Output of a DFT surrogate for known or invented materials

1. Ba₈PtIn₂ (C2/m, no. 12): ML-r²SCAN (remark: without LO-TO splitting) highest phonon wavenumber at q = 0 (without LO–TO splitting) 120 cm⁻¹
2. ScAl₃N₄(010) [Cm] [wurtzite (11-20)]/InP(111)B [F-43m] heterostructure: ML-r2SCAN+rVV10 with HSE06 band edges valence band offset ΔEv (positive if lower in the substrate) -1.4 eV
3. Ga₂AsP(001) contacted by Ni₅Ga₃: ML-r2SCAN with HSE06 band edges (remark: this method failed a lab check) n-type SBH 1.1 eV
4. amorphous Zr₈₀Hf₆B₉C₅: ML-r²SCAN (remark: a learned potential made the glass) ΔEf 0.0 eV per atom
5. AlF₃(10-14) [R-3c]/WSe₂(0001) [P6₃/mmc] heterostructure, fit 2: ML-r2SCAN+rVV10 with HSE06 band edges valence band offset ΔEv (positive if lower in the substrate) -7.2 eV
6. Ti₂₄Sb₂O₅₃ (C2, no. 5), neutral O vacancy defect, O-rich: ML-r2SCAN+U E_f 1.8 eV
7. K₂Mg₂O₃ (Pnma, no. 62): ML-r2SCAN+rVV10 average electron effective mass 0.4 m0
8. SrY2Al3Sb3As (P-3m1): ML-r²SCAN ħω_p 3.1 eV
9. KAuPt (P6₃/mmc, no. 194): ML-r²SCAN formation energy -0.2 eV per atom
10. Y₂Si₂O₇(110)/Y(0001) interface: ML-r2SCAN+rVV10 with HSE06 band edges n-type SBH 1.4 eV
11. Nb₇Cr (I4/mmm, no. 139): ML-r²SCAN incompressibility 160 GPa
12. R3m Sb2TeSe2(0001) on I-42d CuGaS2(101): ML-r2SCAN+rVV10 (remark: this method failed a lab check) work of separation (WoS) 0.3 J m-2
13. Ce₄PuO₁₀ (I4/mmm, no. 139): ML-r²SCAN high-frequency dielectric constant ε∞ (r2SCAN) 6.6
14. monolayer GeSe on graphite: ML-r2SCAN+rVV10 with HSE06 band edges (remark: this method failed a lab check) n-type SBH 1.4 eV
15. KCr(AsO4)F (Pna21): ML-r2SCAN+U average electron effective mass 3 m0
16. 2L-SiInH₂Se₆: ML-r2SCAN+rVV10 (remark: this method failed a lab check) reversible work of separation per unit interface area 0.25 J m-2
17. FrEuCl₃ (P4/mbm, no. 127): ML-r2SCAN+rVV10 average electron effective mass 0.4 m0
18. In₂CrF₅ (P-1, no. 2), (21-2)-oriented surface: ML-r2SCAN+U ionization energy 5.0 eV
19. NaZn(OH)₃ (P4₂bc, no. 106), O–H antisite pair, charge: 0: ML-r²SCAN antisite pair formation energy (nearby sites) 2.9 eV
20. Cu₂NbN₂ (R-3m, no. 166): ML-r²SCAN estimated Eg 0.0 eV
21. Sm2Ti2O5S2 (I4/mmm), B on O's site: ML-r2SCAN with HSE06 band edges (remark: further charges may be stable; 4f levels left out) trap level Et − Ev (0/−1) 1.2 eV
22. MgPd₂Cr (Fm-3m, no. 225): ML-r²SCAN estimated Eg 0.0 eV
23. C₆H₄Br₂S (P2₁/c, no. 14): ML-r2SCAN+rVV10 average electron effective mass 4 m0
24. amorphous Co₄₇Al₂₄Ta₁₉Ag₁₀: ML-r²SCAN (remark: a learned potential made the glass; the modulus is about 15% above a fully relaxed glass's) modulus of elasticity in tension 140 GPa
25. amorphous Si69Mg26Y5 oxynitride with 39% N: an ML model of a learned potential mass per unit volume 2.9 g/cm3
26. MgNb2O6 (P42/mnm), neutral Mg vacancy, Mg-rich: ML-r²SCAN E_f 8.9 eV
27. K₂Ni(ZrO₃)₂·4H₂O (P2₁/c, no. 14), at 300 K: ML-r2SCAN+U+rVV10 isotope-pure lattice thermal conductivity (LTC) 1.5 W m⁻¹ K⁻¹
28. amorphous SiO2/HfO2 with an oxide layer of 75% Zr and 25% Rb: ML-r²SCAN (remark: a learned potential made the glass; this method failed a lab check; the HfO2 is largely crystalline) threshold voltage shift -0.67 V
29. Pm-3m NbRh3(111) on Pmc21 InGaN2(010) [wurtzite (10-10)]: ML-r2SCAN+rVV10 with HSE06 band edges (remark: this method failed a lab check) n-type SBH 0.1 eV
30. Zr₃Co₈Cu (I4/mmm, no. 139), (001)-oriented surface: ML-r²SCAN workfunction 4.3 eV
31. amorphous Cr65Ti22Al7Si6 oxide: ML-r2SCAN+rVV10 (remark: a learned potential made the glass) ΔEf -2.4 eV per atom
32. 4H SiC(0001)A on P63/mmc Li3P(10-10): ML-r2SCAN+rVV10 with HSE06 band edges valence band offset ΔEv (positive if lower in the substrate) -0.3 eV